Surrogate-model predictions

{"compound": "zinc-blende GaAs", "space_group": "F-43m", "system": "Cu on Ga's site next to Nb on Ga's site", "method": "ML-estimated HSE06", "fixed-charge binding energy for Cu_Ga(-2) + Nb_Ga(0) → Cu_Ga–Nb_Ga(-2) [eV]": 0.11}
{"compound": "monoclinic ZrO2", "system": "P_O-Ta_Zr pair", "method": "estimated HSE06", "reaction energy gain for P_O(+7) + Ta_Zr(+1) → P_O–Ta_Zr(+8) [eV]": -1}
{"compound": "4H-SiC", "system": "first-neighbour pair formed by S on the Si sublattice and Na at a site normally held by C", "method": "ML-HSE06", "remark": "shallow levels aren't counted", "thermodynamic +3/+2 level above the valence band [eV]": 0.16}
{"compound": "wurtzite BeO", "space_group": "P63mc", "system": "chlorine atom occupying an oxygen site beside an arsenic atom occupying a beryllium site", "method": "ML-HSE06", "fixed-charge binding energy (q = +4) [eV]": -1.98}